Estimates from a network trained on simulations for possibly hypothetical materials

At the ML-r2SCAN level, tetragonal Sr2InAu3Al4 (P-4m2) shows a reflectance (633 nm) of 61.1 %. According to ML-r2SCAN, orthorhombic CaSc5Pd7 (Imm2) has a reflectance (633 nm) of 52.0 %. At the ML-r2SCAN level, cubic Zr6Zn23 (Fm-3m) shows a reflectance (633 nm) of 56.4 %. At the ML-r2SCAN level, monoclinic Ag6Pd2Co (C2/m) shows a reflectance (633 nm) of 67.0 %. At the ML-r2SCAN level, Ba3Pd2Pt7 (R-3m) shows a reflectance (633 nm) of 59.8 %. At the ML-r2SCAN level, tetragonal Hf3NpPt12 (P4/mmm) shows a reflectance (633 nm) of 56.3 %. According to ML-r2SCAN, Co3Te4 (Cm) has a reflectance (633 nm) of 52.0 %. At the ML-r2SCAN level, tetragonal Tb2Re3Si5 (P4/mnc) shows a reflectance (633 nm) of 45.8 %. At the ML-r2SCAN level, Ca2RhGa2 (Immm) shows a reflectance (633 nm) of 57.4 %. According to ML-r2SCAN, cubic Mo3Zn2N (P4132) has a reflectance (633 nm) of 57.5 %. At the ML-r2SCAN level, tetragonal Sc3Pt2 (P4/mbm) shows a reflectance (633 nm) of 59.6 %. According to ML-r2SCAN, cubic RuAl3 (Pm-3m) has a reflectance (633 nm) of 39.9 %. According to ML-r2SCAN, AlMn2Ge5 (I4/mmm) has a reflectance (633 nm) of 63.4 %. According to ML-r2SCAN, monoclinic Ba2Ru2Si2C (C2/m) has a reflectance (633 nm) of 39.0 %. At the ML-r2SCAN level, orthorhombic Hf4AlIn4C4 (Pmmm) shows a reflectance (633 nm) of 56.4 %. According to ML-r2SCAN, NiSr3Zn4 (P4/mmm) has a reflectance (633 nm) of 58.7 %. At the ML-r2SCAN level, tetragonal UPd6Ag (P4/mmm) shows a reflectance (633 nm) of 56.3 %. At the ML-r2SCAN level, hexagonal Ti4GaAlC2 (P-6m2) shows a reflectance (633 nm) of 48.1 %. At the ML-r2SCAN level, tetragonal CrReB4W (I4mm) shows a reflectance (633 nm) of 57.2 %. At the ML-r2SCAN level, orthorhombic Ti4CO (Imma) shows a reflectance (633 nm) of 53.1 %. At the ML-r2SCAN level, Mg17Al11Pb (Cm) shows a reflectance (633 nm) of 82.2 %. At the ML-r2SCAN level, orthorhombic BaNi2Al5 (Immm) shows a reflectance (633 nm) of 50.4 %. At the ML-r2SCAN level, monoclinic La3Bi7Mn4 (C2/m) shows a reflectance (633 nm) of 51.4 %. At the ML-r2SCAN level, Sc9P2Pt3N (Fmm2) shows a reflectance (633 nm) of 42.6 %. At the ML-r2SCAN level, orthorhombic YPt2Au (Cmcm) shows a reflectance (633 nm) of 54.7 %. At the ML-r2SCAN level, monoclinic ZrIrW3 (Cm) shows a reflectance (633 nm) of 58.4 %. At the ML-r2SCAN level, rhombohedral Ba14Sr2LuSc7Mo8O48 (R-3) shows a reflectance (633 nm) of 10.2 %. At the ML-r2SCAN level, monoclinic Sc6C3TeS2 (C2/m) shows a reflectance (633 nm) of 38.3 %. At the ML-r2SCAN level, La3RhPd3 (Imm2) shows a reflectance (633 nm) of 50.1 %. At the ML-r2SCAN+rVV10 level, Nb2NiSe2O4 (Cm) shows a reflectance (633 nm) of 32.6 %. At the ML-r2SCAN level, tetragonal Ca2SeGe (P4/mmm) shows a reflectance (633 nm) of 56.5 %. According to ML-r2SCAN, tetragonal Pd12In3Sb (P4/mmm) has a reflectance (633 nm) of 66.3 %.